Estimated by a model fitted to DFT

## Si (elemental silicon), Al–Na complex (Al(Si)–Na(i))
estimated hybrid DFT (HSE06) results
binding energy (positive if they attract) (between neutral defects): 1.71 eV

## Cu2O (Pn-3m), Fe migration by the interstitial mechanism, cuprite, charge +1
ML-estimated DFT (r2SCAN) results
migration barrier: 0.23 eV

## monoclinic ZrO2 (P21/c), Sc on Zr's site next to interstitial Cl
ML-estimated hybrid DFT (HSE06) results
remark: shallow levels aren't counted
transition level above valence band (+1/0): 0.84 eV

## 4H-carborundum (P6_3mc, hexagonal), interstitial Mn (Mn(i)) diffusion, 3+ charge state
ML-predicted DFT (r2SCAN) results
migration barrier: 2.9 eV

## alpha-quartz silicon(IV) oxide (P3_221, trigonal), As–Re complex (As(O)–Re(Si))
estimated hybrid DFT (HSE06) results
binding energy (positive if they attract) (Fermi level at the conduction band's bottom): 0.5 eV

## HfZrO4 (Pc), As on O's site next to Mg on Hf's site, an ordered alloy
estimated hybrid DFT (HSE06) results
remark: shallow levels aren't counted
transition level above valence band (-1/-3): 3.13 eV

## 2H-WSe2 (P63/mmc), B on W's site next to Ga on W's site
ML-estimated hybrid DFT (HSE06) results
remark: shallow levels aren't counted
transition level above valence band (-1/-2): 0.63 eV

## monoclinic hafnium(IV) oxide, vacancy–N complex (V(Hf)–N(i))
ML-hybrid DFT (HSE06) results
binding energy (positive if they attract) (v_Hf(0) + N_i(+3) → v_Hf–N_i(+3)): 3.47 eV